Properties predicted by machine learning for possibly hypothetical materials (not calculations).

formula; space group; system; theory; remark; result
Li4Al3Ce3O12I; Cm; neutral I vacancy, I-rich; ML-r²SCAN; -; ΔE_f 1.97 eV
LuPb₃/ZrO₂ stack; -; -; ML-r²SCAN; "a learned potential made the glass; this method failed a lab check"; eWF 3.64 eV
Ra8Zn16AgGe8Au7; I4mm; -; ML-r²SCAN; -; bulk elastic modulus 57 GPa
Au solute in Al at 700 K; -; -; ML-r²SCAN; -; free energy change per solute atom on segregation from the bulk to grain boundaries -0.44 eV
RbMn6Tl3O8; P-43m; -; ML-r2SCAN+rVV10; -; electron effective mass m* 0.66 m_e
Ge₀.₁Si₀.₁₇Te₀.₂S₀.₅₃ glass; -; -; ML-HSE; a learned potential made the glass; predicted E_g (without band tails) 2.34 eV
LiCu₂PS₄; I4̄2m; nickel substitutional on copper (Ni_Cu); ML-HSE; further charges may be stable; (1+/0) level relative to the valence band maximum 0.74 eV
BaMoO₅; Cm; pair of Mo_Ba and Ba_Mo antisite defects, charge: 0; ML-r2SCAN+U; -; formation energy of a close antisite pair 5.58 eV